Estimates for ideal, clean interfaces

When a film of MoB₂(10-14) (R-3m) on Ag(110) (Fm-3m) is calculated with ML-r2SCAN+rVV10, the W_sep is 2.29 J m⁻².